Estimated by a model fitted to DFT

alpha-Al2O3 (R-3c), Hf substituting for Al directly beside one Fe atom in place of a host Al atom; surrogate HSE06 (remark: shallow levels aren't counted); +2/+1 level relative to the VBM 0.69 eV
4H-SiC, Pt at a Si site paired with Sc replacing a Si atom; ML-estimated HSE06 (remark: shallow levels aren't counted); ε(-2/-3) − E_V 2.92 eV
monoclinic HfO2, La on Hf's site next to interstitial Na; surrogate HSE06 (remark: shallow levels aren't counted); transition level above valence band (+1/0) 0.59 eV
HfZrO4 (Pc), complex of a Ta atom occupying a Zr site and a Zr_i interstitial, an ordered alloy; ML-predicted HSE06 (remark: shallow levels aren't counted); E(-2/-3) − E_VBM 5.18 eV